Neither calculated nor measured, every value below is a machine-learned model's estimate of what the named method would find. Some random noise has been added.

Note on La at a site normally held by Ca next to Co substituting for Ca in fluorite CaF2: complex binding energy (sum of the two neutral formation energies minus that of the neutral pair) with surrogate HSE06 is 0.74 eV.
For the Cr(110)/Ti-ended Mn5Si3-type Ti5Si3(0001) boundary decorated with Cl at a dose of 9.8e14 cm^-2 (remark: this method has passed no lab check, and failed one on pairs that react), surrogate r2SCAN+rVV10 gives the relaxed film-substrate work of separation as 0.6 J/m2.
The surrogate HSE06 prediction for the pair dissociation energy (energy needed to split the neutral pair into isolated neutral defects) of the nearest-neighbour pair of one Zr atom in an interstitial position and the N interstitial in wurtzite AlN is about 4.4 eV.
In surrogate r2SCAN, the segregation energy (best interface site versus semiconductor bulk, negative values favour pile-up) associated with Si on the Ge sublattice at the boundary between Ge(111) and a film of NiSi2 (remark: an idealized interface) is -0.16 eV.
For the interstitial trapping energy of interstitial Co attached to a vacancy whose nearest neighbours include two As in Ge (Fd-3m) (remark: all defects neutral), surrogate HSE06 yields 3.59 eV.
Based on surrogate r2SCAN, the segregation energy (dopant energy at the best interface site minus that inside the semiconductor) for P on the Si sublattice at the buried interface of amorphous In0.8Nb0.2O1.7-covered Si(001) (remark: an idealized interface; a learned potential made the glass) is estimated at -1.0 eV.
For Ta substituting for Si directly beside an interstitial S atom in β-Si3N4, the neutral complex binding energy at the surrogate HSE06 level of theory is 4.20 eV.
With surrogate r2SCAN, the segregation energy (minimum dopant energy over interface sites minus its energy within the semiconductor) for the W (bcc)/SiGe(110) interface with a single Hf interstitial (remark: an idealized interface) is about -3.3 eV.
The surrogate r2SCAN value of the bulk-to-interface segregation energy for interstitial Fe at the interface that Si(111) forms with Yb (remark: an idealized interface) is -1.9 eV.
For the binding energy (neutral pair relative to its separate neutral parts, positive if bound) of Hf substituting for W as a nearest neighbour of Te substituting for Se in bulk 2H-WSe2, surrogate HSE06 yields 0.53 eV.
